* cubic SrS(100)/cubic Cs2TeCl6(111) heterojunction: ML-r2SCAN+rVV10 with HSE06 band edges valence offset (film less substrate) 1.79 eV
* orthorhombic InGaN2(110) [wurtzite (10-10)]/hexagonal MoTe2(0001) heterojunction: ML-r2SCAN+rVV10 with HSE06 band edges valence offset (film less substrate) -0.42 eV
* cubic Cu3TaSe4(100)/tetragonal BaSrTi2O6(110) [perovskite (100)] heterojunction, lattice match 2: ML-r2SCAN+rVV10 with HSE06 band edges valence offset (film less substrate) 1.22 eV
* trirutile MgSb2O6(101)/cubic MgTe2(100) heterojunction: ML-r2SCAN+rVV10 with HSE06 band edges valence offset (film less substrate) -2.90 eV
* cubic Rb2TeCl6(110)/stannite-type Cu2CdSnTe4(101) heterojunction: ML-r2SCAN+rVV10 with HSE06 band edges valence offset (film less substrate) -2.31 eV
* hexagonal GaN(11-20)/trigonal Pr2O3(0001) heterojunction: ML-r2SCAN+rVV10 with HSE06 band edges (remark: 4f levels left out) valence offset (film less substrate) 1.12 eV
* R-3 ZnGeO3(0001) on R-3m NaErS2(0001): ML-r2SCAN+rVV10 with HSE06 band edges (remark: 4f levels left out) valence offset (film less substrate) -1.77 eV
* sillenite-type Bi12SiO20(100)/cubic GaAs(110) heterojunction: ML-r2SCAN+rVV10 with HSE06 band edges valence offset (film less substrate) -2.10 eV
* rhombohedral KPrO2(10-14)/tetragonal CuInS2(101) heterojunction: ML-r2SCAN+rVV10 with HSE06 band edges (remark: 4f levels left out) valence offset (film less substrate) -0.57 eV
* monoclinic HfZrO4(001) [ferroelectric hafnia (100)]/hexagonal MoSe2(0001) heterojunction, lattice match 2: ML-r2SCAN+rVV10 with HSE06 band edges valence offset (film less substrate) -3.18 eV
* P-3m1 CaMg2Sb2(0001) on P42/mnm SnO2(100), fit 2: ML-r2SCAN+rVV10 with HSE06 band edges valence offset (film less substrate) 3.53 eV
* P-3m1 Ge2Sb2Te5(0001) on Pnnm FeAs2(010): ML-r2SCAN+rVV10 with HSE06 band edges valence offset (film less substrate) 0.80 eV
* cubic BaO(100)/GaSiTe(0001) [R-3m] heterojunction: ML-r2SCAN+rVV10 with HSE06 band edges valence offset (film less substrate) 0.04 eV
* tetragonal FeF2(001)/monoclinic Ba2Bi2O5(100) heterojunction: ML-r2SCAN+rVV10 with HSE06 band edges valence offset (film less substrate) 0.57 eV
* cubic SrTiO3(100)/rhombohedral Ca2Pt3O8(0001) heterojunction: ML-r2SCAN+rVV10 with HSE06 band edges valence offset (film less substrate) -0.98 eV
* orthorhombic AlInN2(010) [wurtzite (10-10)]/hexagonal InGaO3(0001) heterojunction: ML-r2SCAN+rVV10 with HSE06 band edges valence offset (film less substrate) 1.44 eV